Formula & Functional & Electron barrier [eV] \\
\hline
MgCO3 (10−14)/Co (0001) interface & ML-r²SCAN+rVV10 with HSE06 band edges & 2.7 \\
YTaO4 (−111)/Pb (111) interface & ML-r²SCAN+rVV10 with HSE06 band edges & 1.5 \\
PbF2 (110)/Cu (001) interface & ML-r²SCAN+rVV10 with HSE06 band edges & 2.3 \\
CaTiO3 (100)/Nb (110) interface & ML-r²SCAN+rVV10 with HSE06 band edges & 0.0 \\
Sr-terminated SrSnO3 (010)/Ag (001) interface & ML-r²SCAN+rVV10 with HSE06 band edges & 0.9 \\
Zn(0001) on Nb2O5(100) (B-type pentoxide structure) & ML-r²SCAN+rVV10 with HSE06 band edges & 0.3 \\
Y2Si2O7 (110)/Hf (0001) interface & ML-r²SCAN+rVV10 with HSE06 band edges & 1.6 \\
MgAl2O4 (001)/Cu (001) interface & ML-r²SCAN+rVV10 with HSE06 band edges & 3.1 \\
La(111) on Y2O3(110) (bixbyite structure) & ML-r²SCAN+rVV10 with HSE06 band edges & 1.2 \\
baddeleyite-structured ZrO2 (−111)/CuZn (110) interface & ML-r²SCAN+rVV10 with HSE06 band edges & 1.5 \\
LaPO4 (010)/Pt (111) interface & ML-r²SCAN+rVV10 with HSE06 band edges & 4.6 \\
Cd(0001) on YF3(010) (β-YF3 structure) & ML-r²SCAN+rVV10 with HSE06 band edges & 3.4 \\
LiF (110)/Tl (0001) interface & ML-r²SCAN+rVV10 with HSE06 band edges & 5.7 \\
SrF2 (111)/Sc (0001) interface & ML-r²SCAN+rVV10 with HSE06 band edges & 1.6 \\
SnO (001)/Re (0001) interface & ML-r²SCAN+rVV10 with HSE06 band edges & -0.2 \\
Cu(111) on PbO(001) (litharge structure) & ML-r²SCAN+rVV10 with HSE06 band edges & 0.7 \\
Os(0001) on MgGa2O4(001) (spinel structure) & ML-r²SCAN+rVV10 with HSE06 band edges & 1.8 \\
AlN (11−20)/NiAl (110) interface & ML-r²SCAN+rVV10 with HSE06 band edges & 3.0 \\
Na(110) on GeO2(0001) (quartz structure) & ML-r²SCAN+rVV10 with HSE06 band edges & 0.1 \\
diamond-structured C (111)/TiAl (101) interface & ML-r²SCAN+rVV10 with HSE06 band edges & 3.9 \\
Cu(001) on Y2Si2O7(110) (thortveitite structure) & ML-r²SCAN+rVV10 with HSE06 band edges & 2.4 \\
Ta2O5 (111)/W (110) interface & ML-r²SCAN+rVV10 with HSE06 band edges & 0.9 \\
HfGeO4 (112)/Pt (111) interface & ML-r²SCAN+rVV10 with HSE06 band edges & 3.4 \\
CeO2 (111)/CuZn (110) interface & ML-r²SCAN+rVV10 with HSE06 band edges & 0.8 \\